Estimates, from a fitted model

# ML-estimated melting point [K]; ML-estimated bulk modulus B [GPa]
Gd7Fe2Pt3 = 1349 67
Cs2Na3CoSb2Br13 = 686 14.1
NaSm = 808 17.8
SrGa = 1105 32.3
BrO = 270 8.9
KAg4S3 = 1017 41.4
Ni3I = 1277 75
Cs0.77Rb1.23 [Im-3m, no. 229] = 331 2.33
BaP = 1529 37.3
Br2ClHNa2 = 573 17.7
Ti0.75Hf0.25C = 3397 238
Nb5As4 = 2006 130
Si3Os = 1649 188
Tb2Br3N = 1286 33.4
NbCu2 = 1419 170
SrTeF6 = 789 37.4